Task: estimate the ML model of a dielectric-dependent hybrid + spin-orbit coupling result for β-AlIn0.5Ga0.5O3/β-Al0.25In0.5Ga1.25O3 on β-Ga2O3(001) (remark: this method failed a lab check).
Answer: conduction band offset ΔE$_{c}$ (positive if lower in β-AlIn$_{0.5}$Ga$_{0.5}$O$_{3}$) -0.31 eV

Q: What does ML-GGA-PBEsol give for Cr$_{7}$CoC$_{6}$ (space group P2$_{1}$/m)?
A: The E$_{form}$ is -0.08 eV/atom.

Task: estimate the ML-r2SCAN+U result for the (110) surface of CaMoGe2O7 (space group I4/m) (from the bulk band edges).
Answer: ionization energy 5.74 eV

Task: estimate the ML-r2SCAN with HSE06 band edges result for substitutional Ge on the P site (Ge$_{\mathrm{P}}$) in NaCdP (space group P4/nmm) (remark: further charges may be stable).
Answer: transition level ε(0/-1) measured from the VBM 0.35 eV

Q: What does ML-r²SCAN give for WRhIr$_{2}$ (space group I$\bar{4}$m2)?
A: The modulus of rigidity is 203 GPa.

Task: estimate the ML-r2SCAN+U result for Ag2SnMnO4 (space group P2/m) (remark: without LO-TO splitting).
Answer: maximum zone-center phonon frequency (no LO-TO splitting) 637 cm⁻¹

Q: What does ML-r2SCAN+rVV10 give for FeB(210) [Pnma]/HfS$_{2}$(0001) [P$\bar{3}$m1] (remark: this method failed a lab check)?
A: The work of separation per unit area is 0.65 J m⁻².

Q: What does ML-r²SCAN give for Rb$_{2}$Cr$_{2}$O$_{7}$ (space group P2/c)?
A: The low-frequency dielectric constant is 6.11.

Task: estimate the ML-r²SCAN result for Sr2Ca3Mg4V6O24 (space group P-1) (temperature: 300).
Answer: directionally averaged lattice thermal conductivity κ$_{l}$ at 300 K for a monoisotopic composition (Peierls–Boltzmann equation, r2SCAN) 1.82 W/mK

Task: estimate the ML-r²SCAN result for Mg$_{4}$Nb$_{6}$Ag$_{3}$ (space group P4/nbm).
Answer: E$_{form}$ 0.00 eV/atom

Task: estimate the ML-r²SCAN result for a Hf$_{2}$CuAl$_{3}$(10$\bar{1}$0) slab (space group P6$_{3}$/mmc).
Answer: E$_{surf}$ 1.88 J m⁻²

Task: estimate the ML-r²SCAN result for CuVO2(PO4) (space group P21/c) (remark: without LO-TO splitting).
Answer: maximum zone-center phonon frequency (no LO-TO splitting) 1152 cm⁻¹